Output of a DFT surrogate for real and hypothetical materials (not calculations):

Crystal; Symmetry; Theory; Incompressibility [GPa]
Ag12ZnSn3; P4/mmm, No. 123; ML-r2SCAN; 93
Ca4LaSc5H6O9; R3m, No. 160; ML-r2SCAN; 118
Pd6Pt2Sb; Immm; ML-r2SCAN; 186
BaNaGaSiP4O15; P-1, No. 2; ML-r2SCAN+rVV10; 75
Co15Au5N4; P-3m1, No. 164; ML-r2SCAN; 208
Sc3Ag2Au; P4/mmm; ML-r2SCAN; 97
Ge2Sb4Se3; P-3m1, No. 164; ML-r2SCAN+D4; 32.8
Cu2Mo2Te5; P3, No. 143; ML-r2SCAN+rVV10; 38.0
La2CuGe6; Amm2, No. 38; ML-r2SCAN; 78
ErTaB4; Pbam, No. 55; ML-r2SCAN; 223
La5RuIn; P4/mmm, No. 123; ML-r2SCAN; 42.4
VPt6Ag; P4/mmm, No. 123; ML-r2SCAN; 238